Estimates for ideal, clean interfaces

Q: What does ML-predicted r²SCAN+rVV10 give for P4/mmm SrNb₄O₆(001)/Cmcm TaB(010)?
A: The work of separation is 2.24 J m-2.

Q: What does ML-predicted r²SCAN+rVV10 give for Ti₅Si₃(10−10) (Mn5Si3 type) with a Sc(0001) overlayer (remark: this method has passed no lab check, and failed one on pairs that react)?
A: The work of separation is 3.26 J m-2.

Task: estimate the ML-predicted r²SCAN+rVV10 result for Cmcm YGe₃(010)/Fm-3m Co₂FeAl(110).
Answer: work of separation 3.62 J m-2

Q: What does ML-predicted r²SCAN+rVV10 give for Pnnm Bi₂O₂S(021)/R-3m Sr₂NBr(0001)?
A: The work of separation is 0.49 J m-2.

Task: estimate the ML-predicted r²SCAN+rVV10 result for P4mm PbTiO₃(210)/Pnnm RuSb₂(110).
Answer: work of separation 0.88 J m-2

Q: What does ML-predicted r²SCAN+rVV10 give for P-31m Ta₂N(10-10)/P6/mmm YSi₂(10-10)?
A: The work of separation is 3.02 J m-2.

Q: What does ML-predicted r²SCAN+rVV10 give for Pm-3m Mg₃NF₃(100)/Fm-3m KBr(100)?
A: The work of separation is 0.34 J m-2.

Q: What does ML-predicted r²SCAN+rVV10 give for P4/nmm InBi(001) on Pm-3m K3OI(100) (remark: this method failed a lab check: work of separation)?
A: The work of separation is 0.68 J m-2.